Values estimated by a neural network for materials that may not exist (not calculations).

Fm-3m Au(111) on Pm-3m TiTc(110)
functional: ML-r2SCAN+rVV10
remark: this method failed a lab check
work per unit area to separate the interface into two free surfaces: 3.62 J/m^2

WN2 [Fd-3m], O on the N site (O_N)
functional: ML-r2SCAN with HSE06 band edges
remark: further charges may be stable
transition level ε(+1/0) measured from the VBM: 1.39 eV